ML-r2SCAN on a learned potential's paths gives cobalt diffusing interstitially in Co5 Mg4 Ni1 (space group #123) (path: the easiest) a diffusion barrier of 0.48 eV.
ML-r²SCAN predicts that Cu3 Ru13 (space group #166) has an incompressibility of 284 GPa.
ML-r²SCAN predicts that Cd5Se4S (space group P3m1) (at 300 K) has an isotope-pure lattice thermal conductivity (LTC) of 5.4 W/(m·K).
ML-r²SCAN predicts that amorphous S71Ga18Si11 oxide (remark: a learned potential made the glass) has a static dielectric constant ε0 of 5.53.
ML-HSE06 + spin-orbit coupling gives the junction between Ga0.9375In0.0625Sb and In0.0625Al0.1875Ga0.75As (substrate: Al0.9375Ga0.0625As(001)) (remark: this method failed a lab check) a valence band discontinuity ΔEv (positive if higher in In0.0625Ga0.9375Sb) of 1.26 eV.
ML-r2SCAN+rVV10 with HSE06 band edges gives the β-Co (100)/Cr2O3 (0001) contact (remark: this method failed a lab check) an Ec − EF at the interface of 1.79 eV.
ML-HSE gives Sb2 Sn4 Zn3 (space group #12) a predicted bandgap of 0.00 eV.
ML-r²SCAN gives Au1 La1 Sn1 (space group #216) (at 300 kelvin) an isotope-pure lattice thermal conductivity (LTC) of 2.34 W/(m·K).
ML-r²SCAN gives Hf2 Ir6 N1 (space group #225) a shear elastic modulus of 165 GPa.
ML-r2SCAN+rVV10 gives Ge1 Mg2 (space group #225) (temperature: 300) a directionally averaged lattice thermal conductivity κl at room temperature for a monoisotopic composition (Peierls–Boltzmann equation, r2SCAN) of 11.9 W/(m·K).
ML-r2SCAN+rVV10 predicts that P2 S3 (space group #14) has a directionally averaged lattice thermal conductivity κl at room temperature for a monoisotopic composition (Peierls–Boltzmann equation, r2SCAN) of 4.4 W/(m·K).
ML-r²SCAN predicts that Cs1 Sc1 Se1 Te1 (space group #15) has a predicted bandgap of 1.61 eV.
an ML model of a dielectric-dependent hybrid + spin-orbit coupling gives the junction between β-Ga0.5Al1.5O3 and β-Al1.25In0.5Ga0.25O3 (substrate: β-Al2S3(001)) (remark: this method failed a lab check) a valence band discontinuity ΔEv (positive if higher in β-Al1.5Ga0.5O3) of -0.34 eV.
ML-r²SCAN gives O8 Sn3 Zn2(21-30) surface (space group #186) (from the bulk band edges) an ionization energy of 7.13 eV.
ML-r2SCAN+rVV10 predicts that Hg1 S4 Sc2 (space group #162) has an effective mass (holes) of 0.76 m_e.
ML-r²SCAN gives Ga4 Hf2 Mg2 W1 (space group #160) a plasma energy of 3.30 eV.